Machine-learning estimates, not calculations

| Crystal | Functional | Remark | W$_{sep}$ [J m⁻²] |
|---|---|---|---|
| F-43m InP(110) on F-43m AlSb(100) | ML-predicted r2SCAN+rVV10 | - | 1.22 |
| CoSi$_2$ (110)/VRh$_3$ (111) junction | ML-predicted r2SCAN+rVV10 | - | 4.62 |
| CaSb$_2$O$_6$ (11-20)/Si (111) junction | ML-predicted r2SCAN+rVV10 | - | 3.32 |
| TaAs (103)/Ag (111) junction | ML-predicted r2SCAN+rVV10 | - | 1.53 |
| Fm-3m LaSb(100) on Pm-3m Sr3BiN(100) | ML-predicted r2SCAN+rVV10 | this method failed a lab check: work of separation | 0.99 |
| TiB (001)/hexagonal NbN (10-12) junction | ML-predicted r2SCAN+rVV10 | - | 6.2 |
| Mo$_2$B (101)/Hf (0001) junction | ML-predicted r2SCAN+rVV10 | - | 5.05 |
| P-3m1 Co2AlSi2(0001) on Fm-3m NaCl(100) | ML-predicted r2SCAN+rVV10 | this method failed a lab check: work of separation | 0.3 |
| NbSb$_2$ (20-1)/Pd$_4$Se (001) junction | ML-predicted r2SCAN+rVV10 | - | 2.83 |
| P6/mmm YbSi2(10-11) on Fm-3m LaS(100) | ML-predicted r2SCAN+rVV10 | - | 1.19 |
| Ti$_4$O$_5$ (101)/NaCl (110) junction | ML-predicted r2SCAN+rVV10 | this method failed a lab check: work of separation | 0.87 |
| TaN (10-10) (P-62m)/Co$_2$MnAl (110) junction | ML-predicted r2SCAN+rVV10 | - | 3.82 |